Calculated results with some random noise added

formula  symmetry  system  functional  remark  result
bixbyite In2O3  Ia-3  Si in place of one In atom next to the In vacancy  approximate HSE06  the host may rearrange around Si_In–v_In(+2); the host may rearrange around Si_In–v_In(+1)  +2/+1 thermodynamic level (from VBM) 0.66 eV
4H-SiC  -  sulfur at a carbon site beside substitutional nitrogen on the carbon sublattice  approximate HSE06  -  fixed-charge binding energy (q = +1) 0.5 eV
β-Si3N4  -  Al on Si's site next to Hf on Si's site  approximate HSE06  -  transition level below conduction band (0/-1) 4.78 eV
monoclinic HfO2  -  S-on-O substitution as a nearest neighbour of Zr on the Hf sublattice  approximate HSE06  -  binding energy (positive if they attract) (S_O(+4) + Zr_Hf(0) → S_O–Zr_Hf(+4)) -0.2 eV
α-quartz SiO2  -  S on O's site  approximate HSE06  S_O(+2) may not be converged; the host may rearrange around S_O(+2)  +2/+1 level relative to the VBM -0.09 eV
zinc-blende BAs  -  Be substituting for B next to one Si atom in place of a host As atom  approximate HSE06  -  location of ε(-1/-2) above the valence band edge 0.96 eV
ZrSiO4  I41/amd  vacant Si site next to a H_i interstitial  approximate HSE06  the host may rearrange around v_Si–H_i(+1); v_Si(0) can rearrange into a lower defect; the host may rearrange around v_Si(0); v_Si can rearrange into a lower defect  energy gain upon v_Si(0) + H_i(+1) → v_Si–H_i(+1) 2.11 eV
hexagonal La2O3  -  N on O's site next to N on O's site  approximate HSE06  the host may rearrange around N_O–N_O(+8); N_O–N_O(+8) may not be converged; N_O(+4) may not be converged; a level of N_O–N_O may be missing  complex binding energy for total charge +8 -0.61 eV
β-Ga2O3  -  C at an O site next to C in place of one O atom  approximate HSE06  -  transition level for -1/-2 relative to the VBM 3.67 eV
zinc-blende ZnSe  -  missing selenium atom next to a missing zinc atom  approximate HSE06  -  location of ε(0/-2) above the valence band edge 2.17 eV
sinoite (Si2N2O)  -  N atom occupying an O site paired with O substituting for N  approximate HSE06  -  binding energy of the neutral pair 3.14 eV
CaF2  Fm-3m  nearest-neighbour pair of a vacancy left by a missing Ca atom and Y on the Ca sublattice  approximate HSE06  -  stabilization energy of the pair in Y_Ca(+1) + v_Ca(-2) → Y_Ca–v_Ca(-1) 0.86 eV